Estimated by a model fitted to DFT

According to ML-predicted HSE06 hybrid DFT, a complex of a vanadium interstitial and potassium substituting for indium in zinc-blende InP has an Eb (energy released on pairing) for (K(In)–vanadium(i))[-] from K(In)[2-] + vanadium(i)[+] of 1.08 eV.
According to surrogate HSE06, interstitial Cl next to an interstitial Be atom in C (Fd-3m) has a binding energy evaluated at the valence band's top of -0.16 eV.
According to ML-estimated HSE06, iodine hopping via vacancies in TiO2 (I41/amd) (anatase, on O's site, paired with a vacancy of O, charge +3) has a long-range migration barrier of 2.24 eV.
At the ML-estimated HSE06 level, a complex of one Li atom in an interstitial position and substitutional Ga on the F site at nearest-neighbour separation in fluorite CaF2 shows a binding energy (attraction positive) for Ga_F(+2) + Li_i(+1) → Ga_F–Li_i(+3) of -0.42 eV.